Crystal	Symmetry	Theory	Negative of the ratio of the real to the imaginary part of the permittivity at 633 nm
Ca<sub>2</sub>PdSn<sub>3</sub>	P6<sub>3</sub>/mmc, hexagonal	ML-r2SCAN	0.02
La<sub>2</sub>Zn<sub>2</sub>Al	Immm, orthorhombic	ML-r2SCAN	0.25